Approximate values: calculated results with some random noise added.

Note that the approximate HSE06 hybrid DFT migration energy in the (0 0 1) plane for La_{i} diffusion in bulk 2H-molybdenum(IV) sulfide (P6_3/mmc, #194, +3 charge state) (remark: r2SCAN's barrier changed by -0.38 eV from the smaller supercell to the larger, so it may not be converged in the cell's size) is 1.7 eV.
The approximate HSE06 hybrid DFT result for the Em (3D) of Au_{i} diffusion in zinc-blende gallium(III) arsenide (F-43m, #216, +1 charge state) is 0.66 eV.
Entry for Pd_{i} diffusion in 3C-silicon carbide (F-43m, #216, +1 charge state, unpaired electrons: 1): approximate HSE06 hybrid DFT Em (3D) = about 1.6 eV.
Density functional theory with approximate r2SCAN meta-GGA puts the Em (3D) for migration of the Mg_{Ni}–V_{Ni} pair in fcc nickel (Fm-3m, #225) at 1.8 eV.
Question: For N_{i} diffusion in rhombohedral lithium tantalate (R3c, #161, -3 charge state), what is the Em (3D) in approximate HSE06 hybrid DFT? Answer: 1.6 eV.
The approximate r2SCAN meta-GGA data give the migration energy in the (0 0 1) plane for Br_{i} diffusion in tetragonal stannous oxide (P4/nmm, #129, -1 charge state) (remark: The lowest form's or the saddle's largest moves, in the smaller cell and then in HSE06, add up to over 0.8 Å, so HSE06's value is less sure) as about 0.00 eV.
Method: approximate HSE06 hybrid DFT; property: Em (3D); structure: Zr_{i} diffusion in rutile germanium oxide (P4_2/mnm, #136, +4 charge state) (remark: In r2SCAN a form with the displaced host atom further from the guest, or the host further rearranged, lies up to 0.6 eV below the lowest compact form); value: 2.4 eV.
Within the approximate HSE06 hybrid DFT approximation, the migration energy in the (0 0 1) plane for Ga_{i} diffusion in wurtzite beryllia (P6_3mc, #186, +1 charge state) takes the value about 1.51 eV.
The Em (3D) that approximate HSE06 hybrid DFT assigns to Cr_{i} diffusion in fluorite-type calcium fluoride (Fm-3m, #225, +3 charge state, unpaired electrons: 3) is about 1.96 eV.
If you need the Em (3D) for C_{i} diffusion in zinc-blende indium(III) phosphide (F-43m, #216, +2 charge state), approximate HSE06 hybrid DFT gives about 1.41 eV.
Question: For Cu_{i} diffusion in anatase titania (I4_1/amd, #141, +2 charge state, unpaired electrons: 1), what is the Em (3D) in approximate r2SCAN meta-GGA? Answer: 1.2 eV.
The approximate HSE06 hybrid DFT value of the Em (3D) for Li migration by the interstitial mechanism in Y2O3 (Ia-3, bixbyite, charge +1) is about 1.24 eV.
